## BaZn$_2$Ga (space group Amm2)
ML-r2SCAN meta-GGA results
imaginary part of the dielectric function at 633 nm: 18.9

## pyrochlore neodymium ruthenate
ML-r2SCAN meta-GGA results
m$_{dh}$*: 4.2 m₀